ML-r2SCAN meta-GGA predicts that Ni2NdSi2 (space group I4/mmm) has an intensity reflection coefficient at 633 nm of 41.5 %.
ML-r2SCAN meta-GGA gives InZnMn4Li2 (space group R-3m) an intensity reflection coefficient at 633 nm of 51.7 %.
ML-r2SCAN meta-GGA gives Ca6AlSn9Ge2Rh6 (space group Cm) an intensity reflection coefficient at 633 nm of 49.3 %.
ML-r2SCAN+U predicts that NbNi2O5 (space group I4mm) has an intensity reflection coefficient at 633 nm of 16.0 %.
ML-r2SCAN meta-GGA gives Ag2Zn8In (space group C2/m) an intensity reflection coefficient at 633 nm of 84.1 %.
ML-r2SCAN+rVV10 gives YLaAl2Se4 (space group P2/m) an intensity reflection coefficient at 633 nm of 29.9 %.
ML-r2SCAN+rVV10 gives YTmIrC (space group P4/mmm) an intensity reflection coefficient at 633 nm of 48.7 %.
ML-r2SCAN meta-GGA gives YNi4Nb (space group F-43m) an intensity reflection coefficient at 633 nm of 64.7 %.
ML-r2SCAN meta-GGA gives Sn4Ag4Sr3 (space group Immm) an intensity reflection coefficient at 633 nm of 41.2 %.
ML-r2SCAN meta-GGA predicts that CrTa2B6 (space group P6/mmm) has an intensity reflection coefficient at 633 nm of 61.6 %.
ML-r2SCAN meta-GGA gives CuNbSi5 (space group P4/mmm) an intensity reflection coefficient at 633 nm of 58.7 %.
ML-r2SCAN meta-GGA predicts that CuY9Te2S6 (space group P3m1) has an intensity reflection coefficient at 633 nm of 54.2 %.
ML-r2SCAN meta-GGA predicts that CeGe2Si2 (space group I4/mmm) has an intensity reflection coefficient at 633 nm of 62.7 %.
ML-r2SCAN meta-GGA predicts that U2NiRh (space group P4/mmm) has an intensity reflection coefficient at 633 nm of 60.8 %.
ML-r2SCAN+rVV10 gives Ge4SbSe3 (space group I-43d) an intensity reflection coefficient at 633 nm of 51.7 %.
ML-r2SCAN meta-GGA predicts that Zn2Rh4NiHf (space group P4/mmm) has an intensity reflection coefficient at 633 nm of 57.5 %.